Zn2CdHg3Te6 (P1) by ML-r²SCAN → ε_∞ 10.5
AgTeO2F (P21/m) by ML-HSE → ε_∞ 3.85
KFe2Se3 (Cmcm) by ML-r²SCAN and HSE06 → ε_∞ 6.14
SrCaSn (P4/nmm) by ML-HSE06+D3 → ε_∞ 12.2
NdGaO3 (Pnma) by ML-HSE → ε_∞ 4.21
NaBiSeTe (P4/nmm) by ML-r²SCAN → electronic contribution to the dielectric constant from r2SCAN 14.3
Ge2Si2O7 (P21) by ML-r²SCAN → ε_∞ 2.72
ordered Mg0.6Zn0.4Se (I-4m2) by ML-r²SCAN → ε_∞ 4.97
GeRuSe (Pmn21) by ML-HSE → ε_∞ 16.5
Mg2VIO7 (Pc) by ML-r²SCAN → electronic contribution to the dielectric constant from r2SCAN 3.75
Yb4OBr6 (P63mc) by ML-HSE → ε_∞ 3.88
CaCdGa6S11 (P-4m2) by ML-r²SCAN → electronic contribution to the dielectric constant from r2SCAN 5.22